A fitted model's guesses for real and hypothetical materials (not first-principles results)

When AlF$_3$(11$\bar{2}$0) with a TiN(001) overlayer is calculated with ML-r2SCAN+rVV10 with HSE06 band edges, the n-type barrier height is 1.51 eV.
When TiZn2 on InAlAs2(001) is calculated with ML-r2SCAN with HSE06 band edges (remark: this method failed a lab check), the n-type barrier height is 0.48 eV.
When orthorhombic KBe$_2$AsH$_2$ in Cmcm, no. 63 is calculated with ML-r2SCAN meta-GGA, the ΔH$_f$ is -0.40 eV/atom.
We ran ML-r2SCAN meta-GGA on an InTa gate on a-HfO$_2$ (remark: a learned potential made the glass; this method failed a lab check) and found that its effective workfunction Φ$_{eff}$ is 3.98 eV.
When InTaO$_4$($\bar{1}$11) with a Sc(0001) overlayer is calculated with ML-r2SCAN+rVV10 (remark: this method failed a lab check), the work of interfacial separation per unit area is 3.78 J m⁻².
When ML Bi$_2$Te$_3$ contacted by Ag(100) is calculated with ML-r2SCAN+rVV10, the unrelaxed work of adhesion is 0.82 J m⁻².
We ran ML-r2SCAN meta-GGA on Rb2PtF6 in P-3m1 and found that its optical permittivity ε$_{opt}$ is 2.40.
When monoclinic Cs$_2$BiF$_7$ in P2$_1$/c, no. 14 is calculated with ML-HSE06 hybrid DFT, the estimated bandgap is 4.58 eV.
We ran ML-r2SCAN with HSE06's shift on amorphous Ni55Hf38Nb7 oxide (remark: a learned potential made the glass; this method failed a lab check) and found that its estimated Tauc gap is 4.31 eV.
We ran ML-r2SCAN meta-GGA on tetragonal Ca$_2$IrZnC in P4/mmm, no. 123 and found that its intraband plasma frequency is 4.80 eV.
We ran ML-r2SCAN+rVV10 on amorphous HfAlTiO$_x$ (Hf:Al:Ti = 70:26:4) (remark: a learned potential made the glass) and found that its formation energy E$_f$ is -3.60 eV/atom.
We ran ML-r2SCAN meta-GGA on the Nb$_3$Ga$_2$–4H-SiC(0001) interface and found that its specific interface energy γ$_i$ is 2.22 J m⁻².
We ran ML-r2SCAN meta-GGA on orthorhombic LaSi$_2$ (lanthanum disilicide) in Cmcm, no. 63 and found that its intraband plasma frequency is 4.52 eV.
We ran ML-r2SCAN meta-GGA on trigonal ScBaSbO$_6$ in P312, no. 149 (temperature: 300) and found that its r2SCAN-BTE orientationally averaged lattice thermal conductivity at room temperature in the isotopically pure limit is 3.9 W/(m·K).
We ran ML-r2SCAN meta-GGA on rhombohedral CsBa(NO$_2$)$_3$ in R3, no. 146 (remark: without LO-TO splitting) and found that its ω$_{max}$(Γ) is 1371 1/cm.
When BaCo2(Ta2O7)2 in P42nm is calculated with ML-r2SCAN+U and HSE06, the static dielectric constant κ is 39.3.
When the VB$_2$(10$\bar{1}$1) (P6/mmm)/CoAl$_2$O$_4$(110) (Fd$\bar{3}$m) interface is calculated with ML-r2SCAN+rVV10 with HSE06 band edges (remark: this method failed a lab check), the n-type barrier height is 2.74 eV.
When a pair of Ca_Fe and Fe_Ca antisite defects in orthorhombic Ca$_3$Fe$_2$O$_7$ in Cmc2$_1$, no. 36 (charge: 0) is calculated with ML-r2SCAN+U, the formation energy of a close antisite pair is 2.52 eV.
When Al6Cd3Bi2Te9Se in P21 is calculated with ML-r2SCAN+rVV10 (remark: without LO-TO splitting), the ω$_{max}$(Γ) is 382 1/cm.
We ran ML-r2SCAN+rVV10 with HSE06 band edges on the ThNi$_2$(0001) (P6/mmm)/TbNiSb(110) (F$\bar{4}$3m) interface (remark: this method failed a lab check; 4f levels left out) and found that its n-type barrier height is 0.22 eV.
We ran ML-BEEF-vdW, on RPBE's structures on the (11-2) surface of SnNiRh2 in P21/m and found that its adsorption energy ΔE_H calculated with the BEEF-vdW functional is -0.53 eV.
We ran ML-r2SCAN meta-GGA on monoclinic Ga$_2$ZnSi$_2$O$_8$ in C2/c, no. 15 (temperature: 300) and found that its r2SCAN-BTE orientationally averaged lattice thermal conductivity at room temperature in the isotopically pure limit is 3.5 W/(m·K).
When rhombohedral Ra$_4$AcGdAlBiO$_{12}$ in R$\bar{3}$, no. 148 is calculated with ML-r2SCAN+rVV10, the estimated bandgap is 1.35 eV.
We ran ML-r2SCAN meta-GGA on rhombohedral Y$_3$PtTe in R$\bar{3}$m, no. 166 and found that its bulk modulus B$_0$ is 62 GPa.